Estimated by a model fitted to DFT

ZnF2(101) with a Te2SO7(110) overlayer
functional: ML-predicted r2SCAN+rVV10
work of separation: 0.74 J/m²

TiRe(111) with a Pt3Ge2(100) overlayer
functional: ML-predicted r2SCAN+rVV10
work of separation: 4.67 J/m²